PtCu2Zn [Fm-3m] / ML-DFT (r2SCAN) / luminous transmittance of a 10 nm thick film: 30.8 %
Ir9ZnVLa2O16 [P4/mmm] / ML-DFT (r2SCAN) / luminous transmittance of a 10 nm thick film: 49.1 %
MgY4 [Cmme] / ML-DFT (r2SCAN) / luminous transmittance of a 10 nm thick film: 27.9 %
AlCu2MgLa [I-4m2] / ML-DFT (r2SCAN) / luminous transmittance of a 10 nm thick film: 31.9 %